Estimates, from a fitted model

For each compound: ML-estimated Debye temperature [K]; ML-estimated thermal conductivity κ [W/(cm K)]; ML-estimated atomic volume Ω [Å^3]; ML-estimated bulk modulus [GPa]
AgGaGeO4: 280 0.0209 14.44 75
LiAl₀.₇₈In₀.₂₂: 380 0.243 16.77 46.4
ReBr₄ (rhenium tetrabromide) (Pbca): 120 0.0134 29.6 13.2
Ca₃Pt: 200 0.302 30.3 35.8
Eu5Al4Sb5: 210 0.0203 29.3 42.1
Tl₂Pd₃: 200 0.155 17.78 109
K₃Mg₂GdF₁₀: 400 0.0238 14.61 58
Mn2Mo: 440 0.103 13.00 193
La2Nb3Co4Ge5: 370 0.072 17.12 133
Nb₂₀.₄Os₀.₀₂Ru₅.₆₈Ge₃.₉ (P4₂/mnm): 410 0.141 16.57 223
Nd₇In₃S₁₅: 290 0.0125 22.5 79
Ga₄Sb₂Pd: 240 0.193 21.4 69
Li₄MnBi: 270 0.0242 18.69 30.1
Mo0.4V0.6Si4.2: 730 0.155 13.79 157
LuAgP₂: 290 0.166 18.21 96
K2Pd3S4 (Fddd): 180 0.0229 23.0 26.2
SrSO3: 350 0.0181 14.30 57
Fe₀.₇₂Co₀.₂₈Sb₂S₄: 240 0.0125 21.5 38.1
Zr₅Ge₂.₃₂Ru₀.₆₈: 310 0.067 19.43 124
NbHSi: 600 0.305 11.53 169
TmGePt: 260 0.156 18.63 140
YbNi₂Si₂: 350 0.274 14.78 136
CoRuO3: 470 0.082 10.06 214
Pt3Co2: 310 0.56 13.62 238